Please note that all values here are machine-learned estimates of the indicated method's results, not actual calculations or measurements. Some random noise has been added.

For the 1NN complex of one Cd atom in place of a host Zn atom with W at an interstitial site in ZnS, we find the ML-estimated HSE06 binding energy (cost of moving the two defects far apart, all species neutral) to be about 0.56 eV.
Note that the ML-estimated HSE06 pair binding energy (neutral charge states, negative if unbound) for La2O3 containing As on the La sublattice and interstitial Sc as nearest neighbours is about 2.5 eV.
ML-estimated HSE06 puts the defect-pair binding energy for the 1NN complex of one Sc atom in place of a host W atom with vanadium at a site normally held by W in bulk 2H-WSe2 (remark: all defects neutral) at 0.33 eV.
[ML-estimated HSE06] The pair binding energy (energy of the isolated neutral defects minus that of the neutral pair) for the 1NN complex of a single P atom replacing In with a single B atom replacing Ga in InGaAs2 (P-4m2) is 0.4 eV.
The pair stabilization energy (energy saved by combining two neutral defects into a neutral complex) for the Nb_Ti substitutional defect and one Zn atom in an interstitial position side by side in SrTiO3 (I4/mcm), according to ML-estimated HSE06, is 0.3 eV.
